# Estimates from a network trained on simulations for known or invented materials (not calculations)

MgZrO<sub>3</sub> [R-3c, No. 167] was studied in ML-HSE06, where its predicted bandgap energy equals 5.77 eV.
NaTlPd<sub>6</sub>O<sub>8</sub> [Pm-3, No. 200] was studied in ML-r2SCAN, where its bulk modulus B<sub>0</sub> equals 178 GPa.
Within ML-r2SCAN, a-SiO<sub>2</sub>/(Ce,Ca)O<sub>x</sub>/a-HfO<sub>2</sub> (interlayer with Ce:Ca = 50:50 and 3.6×10¹⁴ cations cm⁻²) (remark: a learned potential made the glass; this method failed a lab check; the HfO2 is largely crystalline) is found to have a threshold voltage shift of -0.633 V.
Within ML-DD-RSH-CAM, a Zn dopant on a Sb site (Zn<sub>Sb</sub>) in LaSb<sub>3</sub>O<sub>9</sub> [Cmcm, No. 63] (remark: further charges may be stable) is found to have a charge-state transition level (+1/0) referenced to the VBM of 1.62 eV.